Machine-learning estimates, not calculations

1. diamond, P on C's site next to interstitial H: estimated HSE06 pair binding energy at total charge +2 -1.22 eV
2. monoclinic HfO2, complex of substitutional Al on the Hf sublattice and a N_i interstitial: ML-estimated HSE06 complex binding energy, Al_Hf(-1) + N_i(-1) → Al_Hf–N_i(-2) 0.33 eV
3. monoclinic ZrO2, nearest-neighbor pair of an extra, interstitial Co atom and Ga on the Zr site: estimated HSE06 pair binding energy for a Fermi level at the host's own trapped hole's level 0.56 eV
4. wurtzite ZnO, Re_Zn-S_O pair: ML-HSE06 binding energy (Fermi level at mid-gap) 0.01 eV
5. α-quartz SiO2, F_i interstitial next to an O_i interstitial: surrogate HSE06 fixed-charge binding energy for F_i(0) + O_i(+1) → F_i–O_i(+1) 1.4 eV
6. rutile SnO2, nearest-neighbour pair of a single Ge atom replacing Sn and an interstitial F atom: ML-predicted HSE06 binding energy (attraction positive) for Ge_Sn(0) + F_i(0) → Ge_Sn–F_i(0) 0.28 eV
7. diamond cubic Si in Fd-3m, Au on the Si site next to an extra, interstitial K atom: ML-predicted HSE06 charge-neutral pair binding energy 1.17 eV
8. bixbyite In2O3 in Ia-3, Be_In-Mg_In complex: ML-HSE06 neutral complex dissociation energy 0.93 eV
9. β-Ga2O3 in C2/m, single La atom replacing Ga immediately neighbouring F substituting for O: surrogate HSE06 neutral binding energy 0.25 eV
10. Hf0.5Zr0.5O2 in hafnia's polar orthorhombic form, with Hf and Zr in alternate (001) planes, nearest-neighbour configuration of Y substituting for Hf and P substituting for Hf: surrogate HSE06 energy released by the reaction P_Hf(-3) + Y_Hf(-1) → P_Hf–Y_Hf(-4) -0.16 eV
11. α-Al2O3, complex of B in place of one Al atom and a Ti atom occupying an Al site: ML-predicted HSE06 binding energy (Fermi level at mid-gap) 0.43 eV
12. rock-salt MgO, Y on the Mg site next to a Mn interstitial: surrogate HSE06 fixed-charge binding energy (q = +2) -0.32 eV
13. rutile TiO2, nearest-neighbor pair of interstitial chlorine and a vacant titanium site: ML-predicted HSE06 equilibrium binding energy at the host's own trapped hole's level 1.05 eV
14. zinc-blende InP, first-neighbour pair formed by a single Ag atom replacing In and the Mg_In substitutional defect: ML-HSE06 neutral-state association energy 0.24 eV
15. ceria (CeO2), vacancy left by a missing Ce atom and one Ca atom in place of a host Ce atom side by side: ML-estimated HSE06 energy released by the reaction Ca_Ce(-2) + v_Ce(0) → Ca_Ce–v_Ce(-2) 0.66 eV
16. α-SnO, F occupying one O site in the first coordination shell of La substituting for Sn: ML-HSE06 charge-conserving binding energy for F_O(+1) + La_Sn(+1) → F_O–La_Sn(+2) -0.04 eV
17. zircon, ZrSiO4, substitutional Hf on the Zr sublattice paired with Sb in place of one Zr atom: ML-HSE06 fixed-charge binding energy for Hf_Zr(0) + Sb_Zr(+1) → Hf_Zr–Sb_Zr(+1) -0.03 eV
18. InGaZnO4 in P2/m, Si on Ga's site next to Te on O's site, an ordered alloy: estimated HSE06 complex binding energy for total charge +1 0 eV
19. cubic Sc2O3 in Ia-3, Si substituting for Sc adjacent to the B-on-Sc substitution: ML-HSE06 binding energy (positive if they attract) (B_Sc(-1) + Si_Sc(-1) → B_Sc–Si_Sc(-2)) 0.95 eV
20. wurtzite GaN, vacant Ga site paired with a Li interstitial: ML-predicted HSE06 binding energy evaluated at the conduction band's bottom 3.37 eV
21. HfSiO4 in I41/amd, complex of Mn at a Si site and Si on the Hf site: ML-estimated HSE06 reaction energy gain for Mn_Si(-1) + Si_Hf(0) → Mn_Si–Si_Hf(-1) 1.08 eV
22. bulk 2H-WS2, N substituting for S adjacent to substitutional Li on the W site: ML-estimated HSE06 binding energy (positive if they attract) (Li_W(-1) + N_S(-1) → Li_W–N_S(-2)) -0.06 eV
23. fluorite CaF2, nearest-neighbour pair of substitutional Sr on the Ca site and Be at a site normally held by Ca: surrogate HSE06 association energy for Be_Ca(+1) + Sr_Ca(0) → Be_Ca–Sr_Ca(+1) 0.43 eV
24. BN in F-43m, empty B lattice site in the first coordination shell of Cu at an interstitial site: estimated HSE06 binding energy associated with v_B(0) + Cu_i(+2) → v_B–Cu_i(+2) 2.92 eV